Surrogate-model predictions

We ran ML-predicted HSE on a defect pair of a lithium interstitial defect and germanium incorporated on the aluminum sublattice in α-Al2O3 and found that its pair binding energy (energy released on pairing) for (Ge_Al–Li_i)[2-] formed from Ge_Al[-] + Li_i[-] is 2.01 eV. When As on Ga's site next to W on Ga's site in zinc-blende GaAs (F-43m) is calculated with surrogate HSE, the pair binding energy (energy released on pairing) for neutral pair from neutral constituents is 0.39 eV. When a defect pair of selenium incorporated on the oxygen sublattice and lanthanum incorporated on the hafnium sublattice in monoclinic HfO2 (P21/c) is calculated with ML-estimated HSE, the pair binding energy (energy released on pairing) for Fermi level at the conduction band minimum is 0.35 eV. We ran ML-HSE on a defect pair of aluminum incorporated on the silicon sublattice and silver incorporated on the carbon sublattice in 3C-SiC (F-43m) and found that its pair binding energy (energy released on pairing) for (Ag_C–Al_Si)[0] formed from Ag_C[+] + Al_Si[-] is 1.25 eV. When H on C's site next to Sn on C's site in C (Fd-3m) is calculated with ML-predicted HSE, the pair binding energy (energy released on pairing) for Fermi level at the conduction band minimum is 2.15 eV. We ran ML-estimated HSE on a defect pair of silicon incorporated on the oxygen sublattice and lithium incorporated on the gallium sublattice in beta-Ga2O3 (C2/m) and found that its pair binding energy (energy released on pairing) for (Li_Ga–Si_O)[0] formed from Li_Ga[2-] + Si_O[2+] is 2.77 eV. We ran ML-estimated HSE on a defect pair of tungsten incorporated on the zirconium sublattice and fluorine incorporated on the oxygen sublattice in monoclinic ZrO2 (P21/c) and found that its pair binding energy (energy released on pairing) for Fermi level at the conduction band minimum is 0.39 eV. We ran ML-HSE on a defect pair of titanium incorporated on the tungsten sublattice and lithium incorporated on the tungsten sublattice in 2H-WS2 and found that its pair binding energy (energy released on pairing) for (Li_W–Ti_W)[2-] formed from Li_W[-] + Ti_W[-] is 0.32 eV.